Predictions of a model fitted to DFT (not first-principles results):

Q: What does ML-r²SCAN+rVV10 give for amorphous Ge57As25Se18 (remark: a learned potential made the glass)?
A: The elastic modulus (E) is 51.1 GPa.

Task: estimate the ML-r²SCAN result for AlHf3NO12Sn3(10-11) surface (R3, rhombohedral).
Answer: surface energy σ 1.46 J m⁻²

Q: What does an ML model of the study of a defect (r²SCAN, against HSE06's band edges) give for interstitial H in Zn3Ge5Re4O6N10 (R3m) (remark: further charges may be stable)?
A: The energy of formation of the defect with the Fermi energy at the gap centre, in the growth limit that favours it is 1.36 eV.

Q: What does ML-r²SCAN+rVV10 with HSE06 band edges give for Pd(111)/YTaO4(−111) (M′-fergusonite type)?
A: The φBn is 2.48 eV.

Q: What does ML-r²SCAN give for Ag3AlIn2O6 (C2/m, monoclinic)?
A: The ε_inf is 5.20.

Task: estimate the ML-r²SCAN result for Mg3N3O4Ta2Ti2 (Cm, monoclinic).
Answer: K0 217 GPa

Q: What does ML-r²SCAN give for MoO5Zn3 (R-3m, rhombohedral)?
A: The plasma frequency is 1.26 eV.

Task: estimate the ML-r²SCAN+rVV10 result for NbO10V3 (I4/mmm, tetragonal).
Answer: heat of formation -2.56 eV atom⁻¹

Q: What does ML-r²SCAN+rVV10 with HSE06 band edges give for P63/mmc Ti3SiC2(0001) on F-43m TiPtGe(100) (remark: this method failed a lab check)?
A: The φBn is 1.02 eV.

Q: What does ML-r²SCAN give for a dilute Si solute in bismuth (Fm-3m, cubic)?
A: The dissolution energy from the elemental solute is 1.21 eV.

Q: What does ML-r²SCAN+rVV10 with HSE06 band edges give for ML Bi2Se3 on an Os(0001) electrode (remark: this method failed a lab check)?
A: The φBn is -0.65 eV.

Task: estimate the ML-r²SCAN+rVV10 result for Ni(001)/CaZrO3(001) (orthorhombic perovskite type) (remark: this method failed a lab check).
Answer: work of separation 1.74 J m⁻²